Estimates, from a fitted model

Columns: ML-estimated enthalpy of formation from the elements [eV/atom]; ML-estimated thermal conductivity [W m⁻¹ K⁻¹]; ML-estimated bulk modulus K [GPa]
Sc5As3 (Pnma) = -1.27, 2.86, 90
AlClS = -1.59, 3.09, 19
Ag2FeSnTe4 = -0.14, 1.00, 39
B12Mg17 = -0.14, 68, 80
Ag2AlCNaO5 = -1.71, 1.33, 76
SrCe0.89Y0.11O2.975 = -3.53, 3.10, 110
Bi2Ge3Se6 = -0.37, 0.75, 44
Rh3Se (#8) = -0.15, 7.5, 190
F7HNa2Ti = -3.04, 1.60, 27
BaF5PbRb = -3.12, 0.77, 32
AgVS2 (Pnma) = -0.75, 0.91, 80
Cu2S5 = -0.11, 10.2, 52
Ag2GeO3 = -1.01, 1.15, 79
Br6Cl3Sc5Te3 = -1.87, 1.48, 24
TbW = 0.16, 16.7, 100
Mn2Pd = -0.28, 33.0, 110